These calculated values have been blurred a little, so none is exact.

Question: For a nearest-neighbor Al_Y–Zr_Y pair in cubic yttrium oxide (Ia-3), what is the transition level below conduction band (0/-1) in approximate HSE06? Answer: about 0.5 eV.
The electron barrier that approximate r2SCAN with hybrid band edges assigns to amorphous Ta1O1.52N0.65 on monolayer WS2 (remark: a learned potential made the glass; this method failed its lab check) is -0.28 eV.
Note on Si0.5Ge0.5 on Ge(001) with a substitutional P impurity (Ge or Si site) at the interface (1.55×10¹⁴ per cm²) (remark: the alloy is an ordered stand-in): segregation energy (from the interior of Si0.5Ge0.5) with approximate r2SCAN is about 0.1 eV.
The table lists the approximate r2SCAN upper bound on the migration barrier (in all three dimensions) for migration of the antimony interstitial in rhombohedral lithium tantalate (q = +3) as about 4.16 eV.
Approximate HSE06 binding energy (positive if they attract) (Fermi level at the conduction band's bottom) for a nearest-neighbor F_O–La_Sr pair in tetragonal strontium titanate (I4/mcm) (remark: sensitive to the host's soft mode; the perfect host can distort, which the reference lacks): -0.13 eV.
At the approximate r2SCAN level, the segregation energy (from the interior of Al0.25Ga0.75N) for F as an interstitial at the interface of Al0.25Ga0.75N on GaN(0001) (0.95×10¹⁴ per cm²) is about -0.06 eV.
Going by approximate HSE06, the energy relative to the main interface site (in place of P, in the first atomic layer of In0.5Ga0.5P) for antimony substituted for phosphorus at the interface of In0.5Al0.5P grown on In0.5Ga0.5P(001) (1.55×10¹⁴ per cm²) should be about 0.10 eV.
Question: For the Cu Σ17(410) GB with interstitial C at site 2 and substitutional C at the large-volume site, what is the segregation energy per defect in approximate LDA (VASP, on a learned potential's structure, mesh ang: 32)? Answer: -1.0 eV.
We consider a-Mo0.33Si0.67/Si interface model 4 with Sb_Si in plane 3 (site 1, 4 Si in the first shell), for which the approximate HSE06+SOC shift of the electron barrier is about -0.8 eV.
The approximate HSE06 value of the transition level above valence band (+1/0) for a nearest-neighbor P_Ge–Vac_O pair in hexagonal germanium dioxide (remark: P_Ge–v_O(0) is lower with its parts further apart) is 4.51 eV.
If you need the hole barrier from the first layer into the second for the Al0.5Ga0.5As0.3125P0.6875–GaAs heterointerface on GaAs(001), approximate HSE06+SOC gives about -0.5 eV.
Using approximate HSE06, we find that the segregation energy (from the interior of GaAs) for Be incorporated on Al or Ga sites at the Al0.25Ga0.75As/GaAs(001) heterojunction interface (1.56×10¹⁴ per cm²) is about 0.08 eV.
Evaluating the partition energy (inside Si0.5Ge0.5 less inside Si) for substitutional Te on Ge or Si sites at the Si0.5Ge0.5/Si(111) interface (1.95×10¹⁴ per cm²) (remark: the alloy is an ordered stand-in) with approximate HSE06 gives about -0.06 eV.
Within approximate r2SCAN (Ansatz, on a learned potential's structure, mesh ang: 32), the segregation energy per defect for a Σ7(123) grain boundary in Cu with C for its tight atom, in a 2-fold cell comes to about -0.40 eV.
Using approximate r2SCAN, we find that the top of the highest hop in which the guest moves for diffusion of tungsten-site molybdenum via tungsten vacancies in bcc tungsten is about 1.8 eV.
